README: all listed values are machine-learned estimates of what the stated method would give and should not be cited as calculations or measurements. Some random noise has been added.

For the impurity-modified work of separation of an interface holding H at a coverage of 1/4 ML between Cr(110) and rock salt-type TaC(110) (remark: this method has passed no lab check, and failed one on pairs that react), ML-r2SCAN+rVV10 yields about 3.9 J m-2.
Checked the ML-r²SCAN work of separation for an interface holding 2.0 atoms of H per square nanometre between Ba(110) and rock salt-type TiN(110) (remark: not checked against measurements) and got 1.9 J m-2.
The relaxed work of separation (cost per unit area of detaching the film, with the impurity on the more favourable face) for the Au(111)/MoN-ended δ-MoN-type MoN(11-20) junction incorporating a sheet density of 8.1e14 O atoms per cm² (remark: not checked against measurements), according to ML-r²SCAN, is about 0.1 J m-2.
System: the Au(111)/Ga2O3(11-20) (corundum type) junction incorporating an amount of C equivalent to 0.82 ML (remark: this method failed a lab check: a work of adhesion's change between two substrates); functional: ML-r2SCAN+rVV10; relaxed adhesion energy (work per area to split the interface, minimized over which surface keeps the impurity): 0.9 J m-2.
For reference, the ML-r²SCAN relaxed separation work for a layer of Ti(0001) on a substrate of rock salt-type ScN(001) with Mn at an areal density of 8.9 nm^-2 sandwiched between them (remark: not checked against measurements) is 3.19 J m-2.
What does ML-r²SCAN give for the relaxed adhesion energy (work per area to split the interface, minimized over which surface keeps the impurity) of Ga(010) in contact with rutile-type MgF2(100) across an interface containing H impurities at 2.7e14 cm⁻² (remark: not checked against measurements)? 0.1 J m-2.
With the ML-r2SCAN+rVV10 functional, the work of separation for Mg(0001) bonded to B-ended aluminium diboride-type MgB2(0001) with 7.0e14 atoms/cm² of Cl in between (remark: this method has passed no lab check, and failed one on pairs that react) works out to about 2.72 J m-2.
This section concerns an interface holding Cr at an areal density of 8.0 nm^-2 between Tl(0001) and rock salt-type TiC(001) (remark: not checked against measurements), whose separation energy per unit area (after relaxation, impurity kept on the side that minimizes the energy) in ML-r²SCAN is 1.5 J m-2.
Based on ML-r²SCAN, the film-substrate work of separation (including relaxation, with the impurity remaining on the surface where it is more stable) for the Mg(0001)/FeB-type TiB(210) stack with 10.2 Zr atoms per square nanometre between the layers (remark: not checked against measurements) is estimated at about 1.8 J m-2.
For the Pb(111)/Ti-ended 211 MAX-type Ti2AlC(0001) stack with Ti impurities at 2.8e14 cm⁻² between the layers (remark: this method has passed no lab check, and failed one on pairs that react), the relaxed work of separation at the ML-r2SCAN+rVV10 level of theory is about 2.7 J m-2.
Within ML-r2SCAN+rVV10, the relaxed work of separation for Cr(110) on rock salt-type NbN(001) with Mn at 0.10 monolayer coverage where the two meet (remark: this method has passed no lab check, and failed one on pairs that react) comes to 2.9 J m-2.
Here the work of separation (relaxed separated slabs minus the joined interface, per unit area, with the impurity on its preferred side) for X1 oxyorthosilicate-type La2SiO5(-101) coated with TiAl(101), with 3/4 ML of P at the boundary (remark: this method failed a lab check: a work of adhesion's change between two substrates) is given by ML-r2SCAN+rVV10 as 0.8 J m-2.
For a system consisting of the Sr(001)-on-rock salt-type ZrN(110) interface carrying 8.3e14 O atoms per square centimetre (remark: not checked against measurements), the ML-r²SCAN interfacial work of separation (both surfaces relaxed, impurity retained by the one that binds it more strongly) is about 2.3 J m-2.
The table lists the ML-r2SCAN+rVV10 relaxed work of separation for the Sb(0001)/B-ended aluminium diboride-type ZrB2(0001) interface with Cr at a coverage of 2.00 ML (remark: this method has passed no lab check, and failed one on pairs that react) as 2.9 J m-2.
The ML-r²SCAN functional places the relaxed work of separation (impurity left on the energetically preferred surface) for the interface between Cr(110) and TaN(110) (rock salt type) containing B at 1/2 monolayer coverage (remark: not checked against measurements) at about 4.4 J m-2.
Modelling the Sc(0001)/ζ-Fe2N-type W2C(111) boundary decorated with P at an areal density of 11.5 nm^-2 (remark: this method has passed no lab check, and failed one on pairs that react) with ML-r2SCAN+rVV10, one finds that the interfacial work of separation is 1.7 J m-2.
ML-r2SCAN+rVV10 work of separation (relaxed separated slabs minus the joined interface, per unit area, with the impurity on its preferred side) for Be(0001) in contact with rutile-type MgF2(101) across an interface containing 0.21 ML of H (remark: this method failed a lab check: a work of adhesion's change between two substrates): 0.5 J m-2.
If ML-r²SCAN is used for Nb(110) deposited over 12.6 atoms/nm² of C on anti-CdI2-type Ta2C(01-11) (remark: not checked against measurements), the resulting relaxed interfacial work of separation is about 3.31 J m-2.
